According to ML-r2SCAN, thorium diantimonide [Cmmm, No. 65] has a predicted bandgap of 0.00 eV. According to ML-DD-RSH-CAM, a ruthenium-for-oxygen substitution in Sr<sub>7</sub>HfB<sub>6</sub>O<sub>18</sub> [R-3, No. 148] (remark: further charges may be stable) has an ε(-1/0) − E<sub>v</sub> of 5.53 eV. At the ML-DD-RSH-CAM level, antisite protactinium on the rubidium sublattice in Rb<sub>2</sub>PaF<sub>7</sub> (rubidium protactinium fluoride) [C2/c, No. 15] (remark: further charges may be stable) shows an ε(0/+1) − E<sub>v</sub> of 7.21 eV. According to ML-r2SCAN, AcGaAlN<sub>3</sub> (actinium gallium aluminum nitride) [Cc, No. 9] has an ε<sub>∞</sub> of 5.92.